ML estimates.

Ca2SrGe6O12N2 [P-3] by ML-r²SCAN → zero point energy 72.9 meV/atom
HgGa4As4S [R3m] by ML-r²SCAN → zero point energy 32.8 meV/atom
KTmHgS3 [Cmcm] by ML-r2SCAN+rVV10 → zero point energy 29.2 meV/atom
orthorhombic BaSrMgAsP [Cmc21] by ML-r2SCAN+rVV10 → zero point energy 29.2 meV/atom
rhombohedral Ru2O3Cl3 [R-3] by ML-r²SCAN → zero point energy 57.8 meV/atom
orthorhombic LiLaO2 [Pnma] by ML-r²SCAN → zero point energy 56.0 meV/atom
In2SnGeAs2O9 [Imm2] by ML-r²SCAN → zero point energy 62.0 meV/atom
tetragonal Ba5Nb6O20 [P4/n] by ML-r²SCAN → zero point energy 60.1 meV/atom
LaScTeO6 [P-31c] by ML-r2SCAN+U → zero point energy 68.2 meV/atom
cubic Ga4B3Si3O12 [P-43n] by ML-r²SCAN → zero point energy 96 meV/atom
monoclinic BaLa2RuO7 [P21/c] by ML-r²SCAN → zero point energy 54.2 meV/atom
monoclinic CuGe4BiTeSe5 [Cc] by ML-r²SCAN → zero point energy 22.8 meV/atom
Mg3ZnSe4 [Pmn21] by ML-r2SCAN+rVV10 → zero point energy 33.9 meV/atom
cubic Sc4Ir7Sn6 [Im-3m] by ML-r²SCAN → zero point energy 26.6 meV/atom
tetragonal Ba2Ca2BiAsO [I4mm] by ML-r2SCAN+rVV10 → zero point energy 26.8 meV/atom
SrNd2O4 [Cmcm] by ML-r²SCAN → zero point energy 47.0 meV/atom
monoclinic TaVO5 [P21/c] by ML-r²SCAN → zero point energy 72.5 meV/atom
tetragonal GdOCl [P4/nmm] by ML-r2SCAN+rVV10 → zero point energy 45.1 meV/atom
rhombohedral Pb2MoVO6 [R3] by ML-r2SCAN+U → zero point energy 56.1 meV/atom
monoclinic Ba2CuMnAl2F14 [C2/c] by ML-r2SCAN+U → zero point energy 54.0 meV/atom
Be3Fe2N4 [Imm2] by ML-r²SCAN → zero point energy 94 meV/atom
monoclinic Sr2SiF8 [C2/m] by ML-r²SCAN → zero point energy 59.4 meV/atom
SrFe2Se3 [Pm] by ML-r2SCAN+rVV10 → zero point energy 27.4 meV/atom
Ce3Sc4Cu4Sb3O22 [Cm] by ML-r2SCAN+U → zero point energy 62.5 meV/atom